Machine-learning estimates, not calculations

When a vacancy–Al defect pair (V_{Si}–Al_{Si}) in α-quartz silicon dioxide is calculated with estimated HSE06 (remark: shallow levels aren't counted), the (2−/−) level relative to the valence band maximum is 4.63 eV.

We ran surrogate HSE06 on a Ba–As defect pair (Ba_{Hf}–As_{Hf}) in baddeleyite-type hafnia and found that its pair binding energy (positive if bound) for neutral pair from neutral constituents is 3.21 eV.

When an O–Na defect pair (O_{C}–Na_{Si}) in 4H-silicon carbide is calculated with ML-HSE06 (remark: shallow levels aren't counted), the (−/0) level relative to the valence band maximum is 1.28 eV.